Pmc21 AlInN2(010) [wurtzite (10-10)] on P63mc BeO(10-10) by ML-r2SCAN+rVV10 with HSE06 band edges => valence-band edge of AlInN2 above that of BeO 2.38 eV